Crystal, Space group, Case, Functional, Remark, Result
W(NH3)O3, P1, -, ML-r²SCAN+rVV10, -, average electron effective mass 1.83 m_0
amorphous Al2O3–Nb3Au interface, -, -, ML-r2SCAN, a learned potential made the glass, unrelaxed work of separation 1.72 J/m2
a-Si13Sb18Te41S28 (at.%), -, -, ML-HSE06, a learned potential made the glass, predicted Eg (without band tails) 1.78 eV
"a-SiO2–La2O3–Al2O3 (90.7 mol% SiO2, 6 mol% La2O3, 3.3 mol% Al2O3)", -, -, ML-r2SCAN, a learned potential made the glass, predicted bandgap with tail states 4.56 eV
SnNb2O6, "Cm, #8", -, ML-r2SCAN, -, elastic shear modulus 54 GPa
Sr3P3N7, "P2/c, #13", -, ML-HSE06, -, predicted energy gap 4.46 eV
KSbS2, "Cc, #9", -, ML-r²SCAN+rVV10, -, E_form -0.85 eV/atom
"interface of InP0.0625As0.9375 with In0.125Al0.3125Ga0.5625As0.875Sb0.125, (110) orientation, at the in-plane lattice constant of GaAs", -, -, ML-HSE06 + SOC, this method failed a lab check, conduction-band edge of In0.125Al0.3125Ga0.5625As0.875Sb0.125 above that of InAs0.9375P0.0625 0.73 eV
a-(Ga2O3)0.504(SrO)0.496, -, -, an ML model of a learned potential, -, mass density ρm 4.24 g cm⁻³
bilayer CuInAs2Se6, -, -, ML-r²SCAN+rVV10, this method failed a lab check, work of separation 0.292 J/m2
MnCoAl12, "Amm2, #38", -, ML-r2SCAN, -, predicted energy gap 0.00 eV
Ca2AlSnO5, "Ima2, #46", "V_O^0 center, O-rich limit", ML-r2SCAN, -, E_f 4.07 eV
Ba2CoF6, "I4/mmm, #139", -, ML-r²SCAN+U+rVV10, -, average electron effective mass 26.3 m_0
GeSi (010) surface, "Cmcm, #63", -, an ML model of the study of adsorption in HSE06+D4 (starting from r²SCAN's structures), -, "F* adsorption energy ΔE_ads (hybrid DFT, HSE06+D4) -0.78 eV"
Al4Fe8Co3Ir (100) surface, "Fmmm, #69", -, ML-r2SCAN, -, work function 4.77 eV
SO2, "P42/mnm, #136", "oxygen vacancy hopping, path: the easiest", ML-r²SCAN+U on a learned potential's paths, -, E_mig 0.59 eV